Calculated results with some random noise added

- silicon, In occupying one Si site paired with a single Al atom replacing Si at nearest-neighbour distance: approximate HSE06 thermodynamic charge transition level (0/-1) from the valence band 0.65 eV
- monoclinic HfO2, complex of C substituting for O and Mg at a Hf site: approximate HSE06 energy lowering upon pairing, C_O(+4) + Mg_Hf(-2) → C_O–Mg_Hf(+2) 3.3 eV
- monoclinic ZrO2, La_Zr-La_Zr complex: approximate HSE06 (remark: the host may rearrange around La_Zr–La_Zr(+2); the host may rearrange around La_Zr(+1)) defect-pair binding energy for La_Zr(+1) + La_Zr(+1) → La_Zr–La_Zr(+2) 0.78 eV
- wurtzite GaN, first-neighbour pair formed by one F atom in an interstitial position and C on the Ga sublattice: approximate HSE06 (remark: C_Ga–F_i can rearrange into a lower defect; F_i can rearrange into a lower defect) binding energy of the 0 complex 1.56 eV
- AlN in P63mc, migration of interstitial ruthenium, wurtzite, charge +1, unpaired electrons: 1: approximate r2SCAN (remark: r2SCAN's barrier changed by +0.38 eV from the smaller supercell to the larger, so it may not be converged in the cell's size; The lowest form's or the saddle's largest moves, in the smaller cell and then in HSE06, add up to over 0.8 Å, so HSE06's value is less sure) rate-limiting migration barrier (within the (0 0 1) plane) 1.76 eV